These calculated values have been blurred a little, so none is exact

Compound	Symmetry	System	Method	Remark	Result
IGZO	#10	Hf–Ga defect pair (Hf_In–Ga_Zn), ordered alloy phase	approximate HSE	-	E_bind for (Ga_Zn-Hf_In)^{2+} formed from Ga_Zn^{+} + Hf_In^{+} (energy cost of separating the pair) 0.25 eV
zinc blende gallium antimonide	#216	Si–Be defect pair (Si_Sb–Be_Ga)	approximate HSE	-	E_bind for neutral pair from neutral constituents (energy cost of separating the pair) -0.32 eV
wurtzite aluminum nitride	-	Li–Ca defect pair (Li_Al–Ca_Al)	approximate HSE	-	E_bind for Fermi energy at the conduction band edge (energy cost of separating the pair) -0.96 eV
hafnia	#29	vacancy–Al defect pair (V_O–Al_Hf)	approximate HSE	-	E_bind for (Al_Hf-V_O)^{0} formed from Al_Hf^{-} + V_O^{+} (energy cost of separating the pair) 0.93 eV
magnesia	#225	Na–Al defect pair (Na_Mg–Al_Mg)	approximate HSE	-	E_bind for Fermi energy at mid-gap (energy cost of separating the pair) 0.25 eV
alpha-aluminum oxide	-	Zn–Hf defect pair (Zn_Al–Hf_Al)	approximate HSE	-	E_bind for (Hf_Al-Zn_Al)^{2+} formed from Hf_Al^{+} + Zn_Al^{+} (energy cost of separating the pair) -0.23 eV
4H-silicon carbide	#186	Ge–C defect pair (Ge_Si–C_Si)	approximate HSE	-	E_bind for (C_Si-Ge_Si)^{0} formed from C_Si^{0} + Ge_Si^{0} (energy cost of separating the pair) -0.32 eV
zinc-blende SiGe	F-43m	As on Si's site next to a vacancy of Ge, an ordered alloy	approximate HSE	As_Si–v_Ge(0) can rearrange into a lower defect; v_Ge(0) can rearrange into a lower defect	E_bind for neutral pair from neutral constituents (energy cost of separating the pair) 1.77 eV
c-boron nitride	-	vacancy–Mg defect pair (V_N–Mg_B)	approximate HSE	v_N can rearrange into a lower defect	E_bind for (Mg_B-V_N)^{+} formed from Mg_B^{-} + V_N^{2+} (energy cost of separating the pair) 3.47 eV
disilicon dinitride oxide	#36	O–O defect pair (O_N–O_N)	approximate HSE	-	E_bind for (O_N-O_N)^{2+} formed from O_N^{+} + O_N^{+} (energy cost of separating the pair) -0.99 eV
zinc blende gallium(III) phosphide	#216	vacancy–S defect pair (V_P–S_P)	approximate HSE	S_P–v_P(-1) can rearrange into a lower defect; the host may rearrange around S_P–v_P(-1); S_P–v_P can rearrange into a lower defect; v_P can rearrange into a lower defect	E_bind for (S_P-V_P)^{-} formed from S_P^{+} + V_P^{2-} (energy cost of separating the pair) 1.18 eV
diamond (carbon)	-	Mg–vacancy pair (V_C–Mg_C)	approximate HSE	Mg_C–v_C(-3) may not be converged	E_bind for (Mg_C-V_C)^{3-} formed from Mg_C^{2-} + V_C^{-} (energy cost of separating the pair) 6.31 eV
wurtzite gallium(III) nitride	#186	vacancy–B defect pair (V_Ga–B_Ga)	approximate HSE	B_Ga–v_Ga can rearrange into a lower defect	E_bind for neutral pair from neutral constituents (energy cost of separating the pair) 0.28 eV
silicon-I	-	F–Te defect pair (F_i–Te_Si)	approximate HSE	-	E_bind for Fermi energy at mid-gap (energy cost of separating the pair) 1.01 eV
ordered Hf0.5Zr0.5O2	#7	Si–La defect pair (Si_Hf–La_Hf), ordered alloy phase	approximate HSE	some electrons of La_Hf–Si_Hf(-3) may be the host's own; some electrons of Si_Hf(-2) may be the host's own	E_bind for (La_Hf-Si_Hf)^{3-} formed from La_Hf^{-} + Si_Hf^{2-} (energy cost of separating the pair) 0.01 eV
c-indium(III) oxide	-	O–W defect pair (O_i–W_In)	approximate HSE	-	E_bind for neutral pair from neutral constituents (energy cost of separating the pair) 3.99 eV
cubic scandia	#206	Si–N defect pair (Si_Sc–N_O)	approximate HSE	-	E_bind for Fermi energy at mid-gap (energy cost of separating the pair) 1.1 eV
rhombohedral LAO	#167	F–Ca defect pair (F_O–Ca_La)	approximate HSE	-	E_bind for (Ca_La-F_O)^{+} formed from Ca_La^{0} + F_O^{+} (energy cost of separating the pair) 0.36 eV
α-calcium fluoride	-	F–vacancy defect pair (F_i–V_Ca)	approximate HSE	-	E_bind for (V_Ca-F_i)^{-} formed from V_Ca^{-} + F_i^{0} (energy cost of separating the pair) 1.04 eV
A-lanthana	-	Sr–F defect pair (Sr_La–F_O)	approximate HSE	-	E_bind for (F_O-Sr_La)^{2-} formed from F_O^{-} + Sr_La^{-} (energy cost of separating the pair) 0.34 eV
ZB indium(III) phosphide	-	vacancy–S defect pair (V_In–S_P)	approximate HSE	S_P–v_In can rearrange into a lower defect; v_In(0) can rearrange into a lower defect; the host may rearrange around v_In(0); v_In can rearrange into a lower defect	E_bind for neutral pair from neutral constituents (energy cost of separating the pair) 1.55 eV
anatase (titania)	-	vacancy–F defect pair (V_Ti–F_O)	approximate HSE	the host may rearrange around F_O–v_Ti(+1); the host may rearrange around v_Ti(0)	E_bind for (F_O-V_Ti)^{+} formed from F_O^{+} + V_Ti^{0} (energy cost of separating the pair) 0.47 eV
β-gallium(III) oxide	-	H–Li defect pair (H_i–Li_Ga)	approximate HSE	the host may rearrange around Li_Ga–H_i(+2)	E_bind for (Li_Ga-H_i)^{2+} formed from Li_Ga^{+} + H_i^{+} (energy cost of separating the pair) 0.17 eV
monoclinic zirconium dioxide	#14	Ti–C defect pair (Ti_Zr–C_O)	approximate HSE	the host may rearrange around C_O–Ti_Zr(+6); C_O–Ti_Zr(+6) may not be converged; C_O(+6) may not be converged	E_bind for (C_O-Ti_Zr)^{6+} formed from C_O^{6+} + Ti_Zr^{0} (energy cost of separating the pair) 0.79 eV
rutile stannic oxide	-	Zn–Al defect pair (Zn_Sn–Al_Sn)	approximate HSE	the host may rearrange around Al_Sn–Zn_Sn(-1)	E_bind for Fermi energy at mid-gap (energy cost of separating the pair) 0.18 eV
zinc blende gallium(III) arsenide	#216	Be–As defect pair (Be_Ga–As_Ga)	approximate HSE	-	E_bind for (As_Ga-Be_Ga)^{+} formed from As_Ga^{2+} + Be_Ga^{-} (energy cost of separating the pair) 0.82 eV
α-stannous oxide	#129	H–vacancy defect pair (H_i–V_O)	approximate HSE	the atom fills the vacancy	E_bind for neutral pair from neutral constituents (energy cost of separating the pair) 1.23 eV
wurtzite zinc(II) oxide	-	Sn–Cu defect pair (Sn_Zn–Cu_Zn)	approximate HSE	-	E_bind for (Cu_Zn-Sn_Zn)^{+} formed from Cu_Zn^{0} + Sn_Zn^{+} (energy cost of separating the pair) 1 eV
hafnium orthosilicate	#141	Y–Y defect pair (Y_Hf–Y_Hf)	approximate HSE	-	E_bind for (Y_Hf-Y_Hf)^{-} formed from Y_Hf^{-} + Y_Hf^{0} (energy cost of separating the pair) 0.04 eV
2H-WS2	P63/mmc	C on S's site next to O on S's site	approximate HSE	-	E_bind for Fermi energy at the conduction band edge (energy cost of separating the pair) 0.07 eV